Surrogate-model predictions

[ML-HSE06] 4H-SiC, magnesium atom occupying a silicon site beside gallium on the carbon site (remark: shallow levels aren't counted): transition level for 0/-1 relative to the VBM = 1.38 eV
[ML-estimated HSE06] β-Ga2O3, nearest-neighbor pair of Ta at a Ga site and a Cu atom occupying a Ga site: E_B (neutral) = 4.53 eV
[ML-predicted HSE06] m-HfO2, Ag_Hf-V_O complex: binding energy when E_F lies at the conduction band's bottom = 0.94 eV
[ML-HSE06] wurtzite BeO in P63mc, Sr at a site normally held by Be as a nearest neighbour of one S atom in place of a host O atom (remark: shallow levels aren't counted): distance of the 0/-2 level below the conduction band = 1.08 eV
[estimated HSE06] rutile GeO2 in P42/mnm, one Be atom in place of a host Ge atom adjacent to a single Co interstitial: energy lowering upon pairing, Be_Ge(0) + Co_i(+3) → Be_Ge–Co_i(+3) = 1.98 eV
[estimated hybrid DFT (HSE06)] A-La2O3, complex of F replacing O and vanadium in an interstitial position (remark: shallow levels aren't counted): double acceptor level (−1/−2) above E_v = 4.85 eV
[ML-estimated HSE06] monoclinic ZrO2 in P21/c, complex of Fe in place of one Zr atom and an Y_Zr substitution: neutral-state association energy = 0.86 eV
[ML-HSE06] bixbyite In2O3 in Ia-3, C_O-Sc_In complex: binding energy (positive if they attract) (Fermi level at the conduction band's bottom) = 0.21 eV